orthorhombic strontium calcium silicide (Sr4CaSi2) (Pnma) by ML-r2SCAN => Drude plasma energy (maximum over directions) 0.7 eV
rhombohedral intermetallic Mg12RhZn6 (R-3) by ML-r2SCAN => Drude plasma energy (maximum over directions) 4.9 eV
Tm2Be6Nb3 (P-62m) by ML-r2SCAN => Drude plasma energy (maximum over directions) 3.5 eV
rhombohedral Ag3Ga6Mg7Ni4Zn3 (R3m) by ML-r2SCAN => Drude plasma energy (maximum over directions) 5.9 eV
tetragonal intermetallic VRh5Ga4 (P4/mmm) by ML-r2SCAN => Drude plasma energy (maximum over directions) 3.6 eV
orthorhombic intermetallic ZnScAg (Amm2) by ML-r2SCAN => Drude plasma energy (maximum over directions) 4.4 eV
monoclinic copper platinum telluride (CuPt2Te2) (P21/m) by ML-r2SCAN => Drude plasma energy (maximum over directions) 4.9 eV
rhombohedral intermetallic Ga3Ni4Pt8Rh (R32) by ML-r2SCAN => Drude plasma energy (maximum over directions) 3.5 eV
tetragonal intermetallic V5Fe4Pd (P4/mmm) by ML-r2SCAN => Drude plasma energy (maximum over directions) 4.5 eV
monoclinic intermetallic ScRh2AuZn2 (P2/c) by ML-r2SCAN => Drude plasma energy (maximum over directions) 4.4 eV
orthorhombic zinc chromium carbide (Zn2CrC3) (Cmc21) by ML-r2SCAN => Drude plasma energy (maximum over directions) 1.3 eV
rhombohedral intermetallic FeAu3 (R-3m) by ML-r2SCAN => Drude plasma energy (maximum over directions) 5.4 eV
tetragonal intermetallic WMo2Al (P42/mmc) by ML-r2SCAN => Drude plasma energy (maximum over directions) 4.7 eV
trigonal strontium nickel gallium oxide (Sr3Ni2GaO9) (P-3m1) by ML-r2SCAN+U => Drude plasma energy (maximum over directions) 2.3 eV
monoclinic intermetallic Sr3Ag4In2 (C2/m) by ML-r2SCAN => Drude plasma energy (maximum over directions) 4.0 eV
tetragonal intermetallic Y3LaPd4 (P4/mmm) by ML-r2SCAN => Drude plasma energy (maximum over directions) 5.6 eV